# A fitted model's guesses for known or invented materials

We ran ML-r2SCAN with HSE06's shift on a-Si₀.₅₃Hf₀.₂₄Zn₀.₁₃La₀.₁O₁.₈₂ (remark: a learned potential made the glass; this method failed a lab check) and found that its predicted Tauc bandgap Eg is 6.1 eV.

When amorphous Co47Al35Fe10Ca8 oxynitride with 21% N is calculated with ML-r2SCAN with HSE06's shift (remark: a learned potential made the glass; this method failed a lab check), the predicted Tauc bandgap Eg is 3.6 eV.

We ran ML-r2SCAN with HSE06's shift on amorphous Sn64Ta36 oxide (remark: a learned potential made the glass; this method failed a lab check) and found that its predicted Tauc bandgap Eg is 3.6 eV.

When a-Ti₀.₆Hf₀.₂₉Sr₀.₁₁O₁.₈₉ is calculated with ML-r2SCAN with HSE06's shift (remark: a learned potential made the glass; this method failed a lab check), the predicted Tauc bandgap Eg is 4.2 eV.

When a-Si₀.₈₃Al₀.₁₁Zr₀.₀₆O₁.₉₄₅ is calculated with ML-r2SCAN with HSE06's shift (remark: a learned potential made the glass; this method failed a lab check), the predicted Tauc bandgap Eg is 6.1 eV.

When amorphous Al43Ni34Ta15Ge8 oxide is calculated with ML-r2SCAN with HSE06's shift (remark: a learned potential made the glass; this method failed a lab check), the predicted Tauc bandgap Eg is 4.8 eV.

When a-Ge₀.₇₂Bi₀.₂₂La₀.₀₆O₁.₈₆ is calculated with ML-r2SCAN with HSE06's shift (remark: a learned potential made the glass; this method failed a lab check), the predicted Tauc bandgap Eg is 4.4 eV.

When a-AlZrHfYOxNy (Al:Zr:Hf:Y = 44:43:8:5, O:N = 15:85) is calculated with ML-r2SCAN with HSE06's shift (remark: a learned potential made the glass; this method failed a lab check), the predicted Tauc bandgap Eg is 3.0 eV.

We ran ML-r2SCAN with HSE06's shift on a-W₀.₅₂Zr₀.₃₁Al₀.₁₇O₂.₄₃₅ (remark: a learned potential made the glass; this method failed a lab check) and found that its predicted Tauc bandgap Eg is 4.2 eV.

When a-Bi₀.₃₆Ta₀.₃₃Zr₀.₃₁O₁.₉₈₅ is calculated with ML-r2SCAN with HSE06's shift (remark: a learned potential made the glass; this method failed a lab check), the predicted Tauc bandgap Eg is 4.0 eV.

We ran ML-r2SCAN with HSE06's shift on amorphous Hf62Mg38 oxynitride with 30% N (remark: a learned potential made the glass; this method failed a lab check) and found that its predicted Tauc bandgap Eg is 3.8 eV.

When amorphous Sb44Zr8Se22Te26 is calculated with ML-r2SCAN with HSE06's shift (remark: a learned potential made the glass; this method failed a lab check), the predicted Tauc bandgap Eg is 0.7 eV.